Estimates, from a fitted model

# ML-estimated direct gap [electron volts]; ML-estimated fundamental gap [eV]; ML-estimated formation enthalpy [eV atom⁻¹]; ML-estimated bulk modulus [GPa]
In1.5Cu0.27Se2.73 = 1.2 1.13 -0.59 36.9
Co2O3 = 1.9 1.51 -1.27 236
SbON = 3.0 2.59 -0.48 27.8
CaSb2Pb2N2O13 = 4.2 3.47 -1.23 56
ordered TlAlSe0.5S1.5 = 2.3 2.54 -0.97 31.7
Ge0.85Sn0.15S (Pnma) = 1.5 1.49 -0.37 34.4
Na2Ni3S4 = 1.2 0.87 -0.74 47.0
Rb2SnTe3 = 1.4 1.27 -0.80 12.4
Hg3O2Br2 (I2_13) = 2.0 2.28 -0.55 45.4
Rb6Cu12Pb4Se13 = 1.3 1.17 -0.57 32.3
ZnSnSe2 = 1.3 1.22 -0.56 37.9
Li1.92K0.08Te = 3.5 3.15 -1.19 25.7
Cd0.56Zn0.44O = 2.4 2.87 -1.50 140
FeS0.93Se0.07 = 0.9 0.72 -0.52 64
Sr2BiTaO6 = 3.5 3.02 -2.75 125
EuPrLiO3 = 1.7 1.87 -3.15 98
GeCl2 = 4.4 4.09 -0.91 19.2
In0.16Sn0.84S = 1.4 1.27 -0.50 35.7
W0.99Re0.01Se2 = 1.6 1.55 -0.64 51
Cs2AgBiI4.01Br1.99 (Fm-3m) = 2.1 2.00 -1.06 20.3
TbMn0.2Mg0.8O3 = 2.3 1.98 -3.23 155
BaRbAsS4 = 3.0 2.93 -1.22 20.7
ScTeI = 1.7 1.51 -1.40 21.8
Ho2AlAs3 = 1.3 1.02 -1.23 75
Tb6MgTeS9 = 2.3 2.29 -2.20 76
YMoN3 = 2.2 1.75 -0.99 95
Cu0.84Ag0.16In5S8 = 1.6 1.37 -0.69 67
La0.27Bi1.73S3 = 1.4 0.93 -0.58 46.9
Sr2Fe2B2GeO10 = 3.1 2.47 -2.49 111
MgS0.9Se0.1 = 4.4 4.96 -1.72 74
(GeH3NH3)3Bi2I9 (P6_3/mmc) = 2.1 1.35 -0.33 12.5